Machine-learning estimates, not calculations

[estimated r2SCAN+rVV10] tetragonal TiAl₃ (101)/hexagonal FeSn (0001): work of separation = 3.41 J/m²
[estimated r2SCAN+rVV10] tetragonal Nb₄O₅ (101)/tetragonal Sn (110): work of separation = 1.92 J/m²
[estimated r2SCAN+rVV10] tetragonal InGaSb₂ (100) [zincblende (110)]/β-Ag₂MoO₄ (110): work of separation = 0.93 J/m²
[estimated r2SCAN+rVV10] hexagonal Be (0001)/tetragonal CuAlS₂ (103) (remark: this method failed a lab check: work of separation): work of separation = 1.29 J/m²
[estimated r2SCAN+rVV10] hexagonal Zr (0001)/cubic PbSe (100) (remark: this method failed a lab check: work of separation): work of separation = 2.54 J/m²
[estimated r2SCAN+rVV10] Li(110) on Al-ended Ti3AlC2(0001) (312 MAX structure) (remark: this method has passed no lab check, and failed one on pairs that react): work of separation = 1.73 J/m²
[estimated r2SCAN+rVV10] β′-TaRu (111)/zircon-type HfSiO₄ (110) (remark: this method failed a lab check: work of separation): work of separation = 1.54 J/m²
[estimated r2SCAN+rVV10] SrMoO₄ (112) (scheelite structure)–Ce (001) interface (remark: this method failed a lab check: a work of adhesion's change between two substrates): work of separation = 2.07 J/m²
[estimated r2SCAN+rVV10] hexagonal CuS (0001)/rhombohedral YI₃ (0001) (remark: this method failed a lab check: work of separation): work of separation = 0.32 J/m²
[estimated r2SCAN+rVV10] tetragonal Ta₃B₂ (110)/orthorhombic In₄Te₃ (010) (remark: this method failed a lab check: work of separation): work of separation = 1.43 J/m²
[estimated r2SCAN+rVV10] zinc-blende AlSb (110)/monoclinic Al₂O₃ (100): work of separation = 0.22 J/m²
[estimated r2SCAN+rVV10] MoSi2-type TaNi₂ (112)/hexagonal WC (101̄0): work of separation = 5.17 J/m²
[estimated r2SCAN+rVV10] monoclinic TaSe₃ (001)/B2 HoRh (100): work of separation = 2.57 J/m²
[estimated r2SCAN+rVV10] cubic RuAl (110)/tetragonal LaOBr (001) (remark: this method failed a lab check: work of separation): work of separation = 0.47 J/m²
[estimated r2SCAN+rVV10] orthorhombic CaTi₂O₄ (001)/cubic TaC (100): work of separation = 1.64 J/m²
[estimated r2SCAN+rVV10] La(111) on Si3N4(10−10) (β-silicon nitride structure) (remark: this method failed its lab check): work of separation = 2.61 J/m²
[estimated r2SCAN+rVV10] α-Ti₂Se (110)/MoSi2-type OsAl₂ (001) (remark: this method failed a lab check: work of separation): work of separation = 2.88 J/m²
[estimated r2SCAN+rVV10] monoclinic CoGe (001)/hexagonal Ta₄AlC₃ (0001): work of separation = 4.28 J/m²
[estimated r2SCAN+rVV10] cubic LaRu₂ (100)/orthorhombic CaAg (001): work of separation = 2.15 J/m²
[estimated r2SCAN+rVV10] orthorhombic Ni₃B (010)/rhombohedral Bi₂GeTe₄ (0001) (remark: this method failed a lab check: work of separation): work of separation = 1.82 J/m²
[estimated r2SCAN+rVV10] bcc Mo (110)/monoclinic SrBi₂O₄ (100) (remark: this method failed a lab check: work of separation): work of separation = 1.22 J/m²
[estimated r2SCAN+rVV10] tetragonal La₂Pd₂O₅ (100)/cubic TlBr (110): work of separation = 0.8 J/m²
[estimated r2SCAN+rVV10] AgMg(110) on YOF(0001) (rhombohedral oxyfluoride structure) (remark: this method failed a lab check: a work of adhesion's change between two substrates): work of separation = 0.59 J/m²
[estimated r2SCAN+rVV10] C15 YRh₂ (110)/TaN (101̄1) (P6̄2m): work of separation = 3.41 J/m²
[estimated r2SCAN+rVV10] P4/mbm Ta3B2(110) on Pbam Ca2SnO4(010) (remark: this method failed a lab check: work of separation): work of separation = 3.71 J/m²
[estimated r2SCAN+rVV10] hexagonal Ru (0001)/Pu2C3-type Y₂C₃ (110): work of separation = 2.89 J/m²
[estimated r2SCAN+rVV10] rhombohedral ZnGeO₃ (0001)/rhombohedral CdCl₂ (0001): work of separation = 0.29 J/m²
[estimated r2SCAN+rVV10] Fd-3m Si(111) on I41/a CaWO4(112): work of separation = 1.17 J/m²
[estimated r2SCAN+rVV10] orthorhombic Ir₂Si (010)/β-Ba₂TiO₄ (101̄) (remark: this method failed a lab check: work of separation): work of separation = 1.22 J/m²
[estimated r2SCAN+rVV10] perovskite LaLuO₃ (100)/cubic RbF (100): work of separation = 0.65 J/m²
[estimated r2SCAN+rVV10] cubic V₃Ge (110)/SiO₂ (100) (P4₁2₁2) (remark: this method failed a lab check: work of separation): work of separation = 3.27 J/m²
[estimated r2SCAN+rVV10] R3m Ga3PO7(11-20) on F-43m InSb(110): work of separation = 1.53 J/m²